These calculated values have been blurred a little, so none is exact

Within approximate hybrid DFT (HSE06), an O vacancy in ferroelectric orthorhombic HfO2 is found to have a (2+/1+) charge transition level above the VBM of 3.38 eV.